Estimates, from a fitted model

For each compound: ML-estimated static dielectric constant; ML-estimated ΔH_f [eV/atom]
CaNaO9P3 6.7 -2.72
Fe2Zn0.6Ni0.4O4 14.9 -1.70
Ba0.95Sr0.05Br2 8.8 -2.61
GeLaNbO6 23.1 -2.91
MgIrS3 12.1 -0.88
BaCoH4 13.6 -0.39
InO5PrSi 13.9 -3.01
La2Ce0.6Hf1.4O7 23.0 -3.86
I0.75F0.25 6.2 -0.51
AlBO4Sr [Ccc2] 7.0 -3.26
K2MgSiO4 7.4 -2.81
SrLuPO 17.5 -2.52
Cs2F20Se3 4.22 -1.84
Se3Zn2 13.2 -0.62
FNbS2 [Pm-3m] 36.2 -1.66
Ba1.84Ca0.16InNbLa0.036O6.054 31.2 -2.95
Ba3Cr3F19Pb2 11.2 -3.29
Ca3Ge2O8 9.4 -2.74
B3Ca7InMo3O19 14.3 -2.80
Cu3H2S10Se3 7.8 -0.05
Ag3O3Sb 13.0 -0.70
Ce2Si2.77Al0.23O3.5N3.5 11.9 -2.56
AgTa0.52Sb0.48O3 61 -1.73
Ge3O9SrZr [P-6c2] 9.6 -2.58